{"compound": "CaMgPd2Ge2", "space_group": "P-3m1", "method": "ML-r²SCAN", "plasma frequency [eV]": 5.69}
{"compound": "SrCa5S6", "space_group": "C2/m", "system": "(023) surface, from the bulk band edges", "method": "ML-HSE06", "valence band maximum below the vacuum level [eV]": 5.34}
{"compound": "In0.5Ga0.5As0.9375Sb0.0625/AlP0.375Sb0.625 on GaAs(001)", "method": "ML-HSE06 with spin–orbit coupling", "remark": "this method failed a lab check", "valence band step from AlP0.375Sb0.625 to In0.5Ga0.5As0.9375Sb0.0625 [eV]": 0.01}
{"compound": "BeCd4BTe5Se", "space_group": "P212121", "system": "Be on Cd's site", "method": "ML-HSE06", "remark": "further charges may be stable", "(0/+) donor level above the valence band [eV]": 0.01}
{"compound": "Ca4Y2Mn3Al9", "space_group": "P-3m1", "method": "ML-r²SCAN", "G [GPa]": 48.4}
{"compound": "BeSiP2", "space_group": "I-42d", "system": "Si on Be's site", "method": "ML-DD-RSH-CAM", "remark": "further charges may be stable", "(0/+) donor level above the valence band [eV]": 1.81}
{"compound": "Sr3Bi2IrRhSe4S", "space_group": "P-1", "method": "ML-r2SCAN+rVV10", "formation energy [eV/atom]": -1.23}
{"compound": "Cmc21 Si2N2O(100) on Fm-3m CsF(110)", "method": "ML-r2SCAN+rVV10 with HSE06 band edges", "valence band step from CsF to Si2N2O [eV]": -1.98}